This document contains no calculations or measurements, only machine-learned estimates of what each named method would give. Some random noise has been added.

We consider Mo occupying one W site and the F_i defect on neighbouring sites in bulk 2H-WSe2, for which the ML-estimated HSE06 pair binding energy (energy of the isolated neutral defects minus that of the neutral pair) is 0.7 eV.
In the case of the complex formed when an extra N atom between lattice sites joins a vacancy decorated with one Bi on adjacent substitutional sites in Ge, the neutral-interstitial binding energy from ML-estimated HSE06 is 2.9 eV.
If ML-estimated HSE06 is used for a single Al atom replacing W as a nearest neighbour of the B_i defect in WSe2 (P63/mmc), the resulting pairing energy (isolated neutral defects minus neutral pair, positive if bound) is 2.1 eV.
Density functional theory with ML-estimated HSE06 puts the binding energy (neutral pair relative to its separate neutral parts, positive if bound) for the 1NN complex of an extra Ni atom between lattice sites with the Na-on-B substitution in zinc-blende BAs at 3.3 eV.
Method: ML-estimated r2SCAN; property: segregation energy (energy change on moving the dopant from inside the semiconductor to its most stable interface site); structure: substitutional Te on the Si site at the junction of ErBi and Si(111) (remark: an idealized interface); value: -2.6 eV.
At the ML-estimated HSE06 level, the binding energy (cost of moving the two defects far apart, all species neutral) for the first-neighbour pair formed by one Hf atom in place of a host Ge atom and one Al atom in an interstitial position in Ge is 3.2 eV.
Evaluating the total complex binding energy (summed formation energies of the neutral constituents minus that of the neutral cluster) for a complex of one vacancy and four C on adjoining lattice sites in germanium with ML-estimated HSE06 gives 0.4 eV.
Within the ML-estimated r2SCAN+rVV10 approximation, the work of separation (relaxed separated slabs minus the joined interface, per unit area, with the impurity on its preferred side) for Co(0001) in contact with B-type pentoxide-type Ta2O5(100) across an interface containing S at 0.40 monolayer coverage (remark: this method failed a lab check: a work of adhesion's change between two substrates) takes the value 0.3 J/m².
The ML-estimated HSE06 number for the pair binding energy (neutral charge states, negative if unbound) of a defect pair in wurtzite BeO with the S interstitial next to a vacant Be site is about 8.2 eV.
Within ML-estimated r2SCAN+rVV10, the relaxed separation work (lower of the values for leaving the impurity on the film or on the substrate) for the TiAl(101)/ZrO2-ended BaZrO3(001) (cubic perovskite structure) interface with O at 3/4 monolayer coverage (remark: this method failed a lab check: a work of adhesion's change between two substrates) comes to 1.1 J/m².
Using ML-estimated HSE06, we find that the total binding energy (energy released on assembling the neutral cluster from isolated neutral defects) for a complex of one vacancy and one Be and one C on adjoining lattice sites in germanium is about 0.7 eV.
Method: ML-estimated r2SCAN; property: segregation energy (energy change on moving the dopant from inside the semiconductor to its most stable interface site); structure: Ta at an interstitial site at the NbPt2/Si(111) interface (remark: an idealized interface); value: about -2.8 eV.
The interfacial work of separation that ML-estimated r2SCAN+rVV10 assigns to Al-ended V2AlC(0001) (211 MAX structure) coated with Sn(100), with a sheet density of 3.5e14 Ti atoms per cm² at the boundary (remark: this method has passed no lab check, and failed one on pairs that react) is 2.2 J/m2.
